Estimates, from a fitted model

ML-estimated band gap [eV]
ZrS4Re: 0.94
Sr3HfSc6S14: 2.08
NaCs2InBr6: 3.53
Yb2.96Pr0.04Fe5O12 (Ia-3d, no. 230): 2.13
InAs0.01P0.99: 1.36
Li0.95Zn0.26Ge1.74Ga0.05N3: 3.66
La2CeBr6: 1.57
NaAlSn3Se8: 1.77
Nb2Tl4Te11: 0.57
Ca3Sn3As2S14: 2.30
CaZrO0.17S2.83: 2.21
Ba(ScTe2)2: 0.99
LiZn9FeP7: 1.30
K3Al0.09Sb1.91Cl9 (P321): 2.78
K3Ta2Se9: 1.81
Ba2Dy0.75Gd0.25TaS6: 1.67
Sr2MgCrO6: 1.52
Bi4Pb7Se3.9S9.1: 0.44
TlPt2Br5: 1.85
PH9AuC3Br3: 2.42
Zr0.99V0.01O2 (P21/c, no. 14): 5.07
Cd0.25SiHg0.75Sb2: 0.45
RbI2SnBr: 1.58
Ga1.98Fe0.02O3: 4.68
GaBiSCl4: 2.90
KRbS: 2.85
K2FeSe2: 1.63
KMnB5O9: 4.59
BaCuFeTe3: 0.41
RbAsSn: 0.59
CaHfF6: 9.79
ScNaSb2S7: 1.83